Formula & Space group & Case & Functional & Remark & Result \\
\hline
hexagonal CsPd$_2$(10$\bar{1}$2) surface & P6/mmm & - & ML-r2SCAN+rVV10 & - & workfunction 2.72 eV \\
Y$_{0.5}$Bi$_{0.5}$InO$_3$/AgTaO$_3$, (001) orientation, at the in-plane lattice constant of SrTiO$_3$ & - & - & an ML model of a dielectric-dependent hybrid + spin-orbit coupling & this method failed a lab check & conduction band discontinuity ΔE$_c$ (positive if higher in AgTaO$_3$) -1.23 eV \\
amorphous Si$_{21}$Te$_{74}$Se$_5$ & - & - & an ML model of a learned potential & - & mass density 4.72 g/cm3 \\
monoclinic C$_{12}$H$_8$O$_4$Pb & C2/c & - & ML-r2SCAN+rVV10 & - & shear modulus μ 8.7 GPa \\
Tm2AlC & P63/mmc & - & ML-GGA-PBEsol & - & compression modulus 76 GPa \\
triclinic C$_6$H$_{12}$N$_6$O$_{10}$Zn & P$\bar{1}$ & T = 300 K & ML-r²SCAN & - & lattice contribution to thermal conductivity in the isotopically pure limit 1.42 W m⁻¹ K⁻¹ \\
rhombohedral ordered Ga$_{0.25}$Al$_{1.75}$O$_3$ & R$\bar{3}$ & H in an interstitial position & an ML model of the study of a defect (r2SCAN, against HSE06's band edges) & further charges may be stable & defect formation energy (DFE) with E$_F$ at the center of the band gap, under defect-favoring growth conditions 2.02 eV \\
Th3Ga3Fe2Ru & P31 & - & ML-r²SCAN & - & E$_f$ -0.40 eV per atom \\
orthorhombic La$_2$InCS$_3$ & Pmm2 & - & ML-GGA-PBEsol & - & ρ(300 K) 71 uOhm cm \\
TaInTeS & C2/m & - & ML-r2SCAN+rVV10 & - & intraband plasma frequency 2.91 eV \\
tetragonal MoO$_2$(001) contact to trigonal CaMg$_2$As$_2$(0001) & - & - & ML-r2SCAN+rVV10 with HSE06 band edges & this method failed a lab check & Schottky barrier Φ$_n$ 1.41 eV \\
monoclinic Ca$_2$PtSnO$_6$ & P2$_1$/c & Si in an interstitial position, growth conditions most conducive to defect formation & ML-r2SCAN with HSE06 band edges & further charges may be stable & formation energy ΔE$_f$ with the Fermi level at the center of the bandgap 5.42 eV \\